In place of calculations or measurements, all entries below give a machine-learned model's estimate of what the named method would yield. Some random noise has been added.

The surrogate r2SCAN segregation energy per atom (most stable interface position minus a position inside the semiconductor) for Al substituting for Si at the interface of Ni3B on Si(110) (remark: an idealized interface) is -1.51 eV.
[surrogate r2SCAN] The segregation energy per dopant atom for a single Cl interstitial placed at the WSi2-on-Si(001) interface (remark: an idealized interface) is -3.9 eV.
If you need the segregation energy (final minus initial energy as the dopant leaves the semiconductor interior for the best interface site) for the Mo_i defect where Ti2AlC meets SiGe(001) (remark: an idealized interface), surrogate r2SCAN gives -3.2 eV.
According to surrogate r2SCAN, the solute segregation energy (energy with the dopant at its preferred interface site less that with it in the semiconductor) for substitutional Se at the junction of Ta2AlC and Si(001) (remark: an idealized interface) equals about -1.6 eV.
Question: For a single vanadium interstitial at the interface that SiGe(110) forms with V (bcc) (remark: an idealized interface), what is the minimum segregation energy (interface minus semiconductor interior, at the most favourable site) in surrogate r2SCAN? Answer: -2.73 eV.
